Approximate values from a learned model for possibly hypothetical materials (not simulated directly)

With ML-r2SCAN+rVV10 on a learned potential's paths, we obtain for migration of the P vacancy in Bi2Sn3P6 (R-3m) (path: the easiest) a migration barrier of 0.88 eV. Calculations on the GaN(000-1)/YH2 interface with ML-DFT-r2SCAN yield an interface energy of 0.56 J/m². With ML-r2SCAN+rVV10, we obtain for amorphous (P2O5)0.481(SnO2)0.341(MgO)0.178 (remark: a learned potential made the glass) a formation energy of -2.28 eV/atom. With ML-DFT-HSE06, we obtain for Pd7Hg7CuRb14Cl44 (P2_1) an estimated band gap of 1.94 eV. Calculations on Ga9Co2Er3 (Immm) with ML-DFT-r2SCAN yield a shear modulus of 68 GPa. Calculations on CeBaSi6O11 (P-1) (temp. 300 K) with ML-DFT-r2SCAN yield an isotopically pure lattice thermal conductivity of 2.66 W/(m K). Calculations on ZrGa on ZnS(001) with ML-DFT-r2SCAN yield an interface energy of -0.46 J/m². With ML-DFT-HSE06, we obtain for AlSc3Mg2SiO12 (P-31m) an estimated band gap of 4.16 eV. Calculations on BaCaGeP2 (P21/c) (at 300 K) with ML-r2SCAN+rVV10 yield an isotopically pure lattice thermal conductivity of 2.32 W/(m K). Calculations on the Al0.6875Ga0.3125Sb/AlAs0.1875Sb0.8125 heterojunction, pseudomorphic on AlSb(001) with ML-HSE06 + spin-orbit coupling (remark: this method failed a lab check) yield an electron barrier from the first layer into the second of -0.15 eV. Calculations on Pd4SrAs2 (Pmm2) with ML-DFT-r2SCAN yield a shear modulus of 33.3 GPa. With ML-HSE06 + spin-orbit coupling, we obtain for the GaAs/Si0.125Ge0.875 heterojunction, pseudomorphic on GaAs(001) (remark: this method failed a lab check) a hole barrier from the first layer into the second of -0.47 eV.